Machine-learning estimates (not first-principles results)

Ba2PtIr3Hf4 (space group P-4m2)
functional: ML-DFT (r2SCAN)
E_f: -0.75 eV/atom

beryllium in titanium at 800 K
functional: ML-DFT (r2SCAN)
ΔG_seg (bulk → GB): -0.38 eV

Hf-terminated orthorhombic perovskite-structured strontium hafnate (101) with an osmium (0001) overlayer
functional: ML-r2SCAN+rVV10 with HSE06 band edges
electron barrier height: 2.89 eV

Ta4Si4C (space group C2/m), neutral C vacancy, C-rich
functional: ML-DFT (r2SCAN)
defect formation energy: 1.05 eV

amorphous Si66Ag14Ge6Te14
functional: ML-r2SCAN+rVV10
remark: a learned potential made the glass
mass density ρ_m: 4.66 g/cm^3

Ca3MoO6 (space group R-3)
functional: ML-r2SCAN+rVV10
conduction-band effective mass: 2.46 mₑ

amorphous Si44Ti32Mo24 oxynitride with 19% N
functional: ML-DFT (r2SCAN)
remark: a learned potential made the glass
low-frequency dielectric constant: 12.0

AgGa(SeO4)2 (space group R-3)
functional: ML-r2SCAN+rVV10
bulk modulus B_0: 56 GPa